Machine-learning estimates (not simulated directly):

ML-r²SCAN run on Y₂Pd₃CuFe₄ (P4̄m2, No. 115) finished: elastic constant (C11) = 160 GPa
ML-r2SCAN+U run on Nd₂FeSbO₇ (Imma, No. 74) finished: elastic constant (C11) = 304 GPa
ML-r²SCAN run on Er₂WO₆ (P2/c, No. 13) finished: elastic constant (C11) = 283 GPa
ML-r2SCAN+rVV10 run on Sc₁₀H₉NO₆Zn (P2, No. 3) finished: elastic constant (C11) = 244 GPa
ML-r2SCAN+rVV10 run on NH₄CuWSe₄ (P2₁/m, No. 11) finished: elastic constant (C11) = 42 GPa
ML-r²SCAN run on Rh₆Ge₅ (P4̄2₁c, No. 114) finished: elastic constant (C11) = 280 GPa
ML-r²SCAN run on Zr₂VSc₃ (R3̄m, No. 166) finished: elastic constant (C11) = 122 GPa
ML-r²SCAN run on Ba₂CaAs₂ (Ibam, No. 72) finished: elastic constant (C11) = 55 GPa
ML-r²SCAN run on CaAl2C2 (Pnma) finished: elastic constant (C11) = 284 GPa
ML-r²SCAN run on ScFe (Pm3̄m, No. 221) finished: elastic constant (C11) = 98 GPa
ML-r²SCAN run on Li₈LuSc₆Ru₅ (P6₄22, No. 181) finished: elastic constant (C11) = 104 GPa
ML-r²SCAN run on AlFe₇Sn₆ (Cm, No. 8) finished: elastic constant (C11) = 169 GPa
ML-r²SCAN run on Ni3Ru4Zn (P4/mmm) finished: elastic constant (C11) = 389 GPa
ML-r²SCAN run on SmYIn₂Ni₉ (P4mm, No. 99) finished: elastic constant (C11) = 214 GPa
ML-r²SCAN run on NdAuAs2 (R3m) finished: elastic constant (C11) = 127 GPa
ML-r²SCAN run on Mg3Sn3Ru6Rh7 (P42/mcm) finished: elastic constant (C11) = 332 GPa
ML-r²SCAN run on ZnTaN2 (R3m) finished: elastic constant (C11) = 440 GPa
ML-r²SCAN run on CsScHFeV₂O₉ (P1̄, No. 2) finished: elastic constant (C11) = 103 GPa
ML-r2SCAN+rVV10 run on Ca₂ZnPN₃ (Cmc2₁, No. 36) finished: elastic constant (C11) = 197 GPa
ML-r2SCAN+rVV10 run on Sc₃VTe₃Se₃ (R3̄, No. 148) finished: elastic constant (C11) = 90 GPa
ML-r²SCAN run on AlHfRe (Imma, No. 74) finished: elastic constant (C11) = 309 GPa
ML-r2SCAN+U run on Y₂FeZrO₆ (P1̄, No. 2) finished: elastic constant (C11) = 266 GPa
ML-r²SCAN run on LiPd₂Ga (P4/mmm, No. 123) finished: elastic constant (C11) = 182 GPa
ML-r²SCAN run on NdNi₂Sb₂ (Pnnn, No. 48) finished: elastic constant (C11) = 162 GPa